Estimates for ideal, clean interfaces

| Formula | Theory | Remark | W_sep [J m-2] |
|---|---|---|---|
| tantalum dioxide (100) [P4_2/mnm] deposited on hafnium dihydride (101) [I4/mmm] | ML-r2SCAN+rVV10 | - | 1.6 |
| copper germanide (100) [Pmmn] deposited on Pd4Se(100) [P-42_1c] | ML-r2SCAN+rVV10 | - | 3.19 |
| copper(110) [Fm-3m] deposited on boron phosphide (100) [F-43m] | ML-r2SCAN+rVV10 | this method failed a lab check: work of separation | 3.06 |
| diyttrium carbide (0001) [R-3m] deposited on tellurium trioxide (01-12) [R-3c] | ML-r2SCAN+rVV10 | this method failed a lab check: work of separation | 7.42 |
| Co2FeAl(110) [Fm-3m] deposited on LaPt2(100) [Fd-3m] | ML-r2SCAN+rVV10 | - | 3.18 |
| YCo5(10-10) [P6/mmm] deposited on molybdenum dioxide (100) [P4_2/mnm] | ML-r2SCAN+rVV10 | - | 2.44 |
| Fm-3m NiSi2(111) on P41212 TeO2(110) | ML-r2SCAN+rVV10 | this method failed a lab check: work of separation | 1.56 |
| nickel arsenide (10-10) [P6_3/mmc] deposited on copper gallium diselenide (101) [I-42d] | ML-r2SCAN+rVV10 | this method failed a lab check: work of separation | 0.7 |
| yttrium dihydride (111) [Fm-3m] deposited on Fe3Al2Si4(001) [Cmcm] | ML-r2SCAN+rVV10 | - | 2.31 |
| Fm-3m Co(111) on P-3m1 CaMg2Sb2(0001) | ML-r2SCAN+rVV10 | this method failed a lab check: work of separation | 1.68 |
| Cr3C(011) [Pnma] deposited on ErMg(100) [Pm-3m] | ML-r2SCAN+rVV10 | - | 3.59 |
| yttrium hexaboride (110) [Pm-3m] deposited on hafnium dihydride (112) [I4/mmm] | ML-r2SCAN+rVV10 | - | 2.81 |
| Zr3Al3C5(0001) [P6_3/mmc] deposited on cesium tellurium bromide (111) [Fm-3m] | ML-r2SCAN+rVV10 | this method failed a lab check: work of separation | 1.36 |
| Pm-3n Nb3Pt(111) on Pnnm Zr2Se(010) | ML-r2SCAN+rVV10 | - | 3.26 |
| P21/c Pd7Se2(10-1) on I4/mmm Na4OI2(001) | ML-r2SCAN+rVV10 | this method failed a lab check: work of separation | 0.55 |
| Pm-3n Nb3Au(100) on I41/amd TiO2(112) | ML-r2SCAN+rVV10 | this method failed a lab check: work of separation | 2.79 |